IrRhMg$_2$ [Cmmm, #65] / ML-r2SCAN / interband ε$_2$ at 1.25 eV 12.7
TiZr$_3$Ba$_4$O$_{12}$ [Cm, #8] / ML-r2SCAN / polaron binding energy for electrons 235 meV
Cu$_3$SrS$_3$ [R-3, #148] / ML-r2SCAN / absorptance averaged over the solar spectrum in the opaque limit 73.2 %
InPd$_{14}$Nb [P4/mmm, #123] / ML-r2SCAN / ρλ product along the best axis 11.6 ×10⁻¹⁶ Ω m²